orthorhombic Zr3CCl8 (Fmmm, orthorhombic) by ML-DFT-r2SCAN => ΔEf -1.90 eV/atom
amorphous hafnium silicon gallium oxide (Hf0.55Si0.3Ga0.15O1.925) by ML-DFT-r2SCAN (remark: a learned potential made the glass) => ε(0) 11.9